According to ML-r²SCAN, IrTiPd₂Cu₂Ga₂ (P4̄m2, no. 115) has a single-crystal elastic constant C12 of 102 GPa. According to ML-r²SCAN, Al8C3O4N (R-3m) has a single-crystal elastic constant C12 of 132 GPa. At the ML-r²SCAN level, Ba₂Pb₇Si (P4̄m2, no. 115) shows a single-crystal elastic constant C12 of 37 GPa. According to ML-r2SCAN+rVV10, Y6SnAs2Te3 (C2/m) has a single-crystal elastic constant C12 of 26 GPa. At the ML-r²SCAN level, Ag₅Mg₈ (I4̄3m, no. 217) shows a single-crystal elastic constant C12 of 38 GPa. At the ML-r²SCAN level, Sr2Au4InGe3 (P-4m2) shows a single-crystal elastic constant C12 of 46 GPa. At the ML-r²SCAN level, K2Ra3Si3O10 (P-1) shows a single-crystal elastic constant C12 of 36 GPa. At the ML-r²SCAN level, Gd2SiO4Se (Pbcm) shows a single-crystal elastic constant C12 of 81 GPa. According to ML-r²SCAN, LiRh₂S₂ (P4/mbm, no. 127) has a single-crystal elastic constant C12 of 93 GPa. At the ML-r2SCAN+rVV10 level, Y6PdBr10 (P-1) shows a single-crystal elastic constant C12 of 11 GPa. According to ML-r²SCAN, ScNb₄₂Al₈Rh₆O₃ (C2, no. 5) has a single-crystal elastic constant C12 of 136 GPa. At the ML-r²SCAN level, Gd3YTl12Pd4O12 (Pnma) shows a single-crystal elastic constant C12 of 37 GPa.